ML estimates for real and hypothetical materials (not simulated directly).

- LaMgTl2 (I41/amd): ML-r²SCAN resistivity at 300 K 35.8 μΩ cm
- SrBi2Ta2O9 (Cmc21), Mg(Bi): an ML model of the study of a defect (r2SCAN, against HSE06's band edges) (remark: further charges may be stable) defect's formation energy in mid-gap, under the growth that favours it 1.31 eV